Values estimated by a neural network for possibly hypothetical materials (not calculations):

Ti3NbMn2 in P2/m
functional: ML-r²SCAN
unscreened plasma frequency: 3.46 eV

Cu₃Ga₃Ni₂ in Pn-3m
functional: ML-r²SCAN
bulk elastic modulus: 158 GPa

Re(10-10) contact to 1L-WSi₂N₄
functional: ML-r²SCAN+rVV10 with HSE06 band edges
remark: this method failed a lab check
n-SBH: 0.76 eV

Bi(0001) on In2O3(01−12) (corundum structure)
functional: ML-r²SCAN+rVV10 with HSE06 band edges
n-SBH: 0.05 eV

IrLa₁₂Pd₂Te₉ in I4/mmm
functional: ML-r²SCAN+rVV10
shear modulus μ: 26.4 GPa

glassy B₂₀Co₁₉Fe₆₁
functional: ML-r²SCAN
remark: a learned potential made the glass
formation energy: 0.01 eV/atom

P63/mmc AuSn(10-10) on C2/c BiO2(100)
functional: ML-r²SCAN+rVV10
remark: this method failed a lab check
work of separation: 1.24 J/m^2

Al₅InSc₄ in C2/m
functional: ML-r²SCAN
enthalpy of formation: -0.45 eV/atom

bilayer CoSb2O3Br2
functional: ML-r²SCAN+rVV10
remark: this method failed a lab check
work of separation: 0.251 J/m^2

C₂₄H₃₄N₂O₁₂ in P-1
functional: ML-HSE06
predicted electronic band gap: 3.97 eV

YAlGeO5 in Pbam
functional: ML-r²SCAN
r2SCAN-calculated ε_inf: 3.62

Pnnm CrB₄(101) on P-3m1 Ge₂As₂Te₅(0001)
functional: ML-r²SCAN+rVV10 with HSE06 band edges
remark: this method failed a lab check
n-SBH: 0.07 eV